Predictions of a model fitted to DFT (not calculations)

compound, space group, theory, elastic constant (C66) [GPa]
Ba₈Sn₅Te, #82, ML-r2SCAN+rVV10, 13.1